Calculated results with some random noise added

{"compound": "monoclinic HfO2", "space_group": "P21/c", "system": "hydrogen-tantalum pair (H_i–Ta_Hf)", "method": "approximate hybrid DFT (HSE06)", "ε(0/+2) − E_v [eV]": 3.85}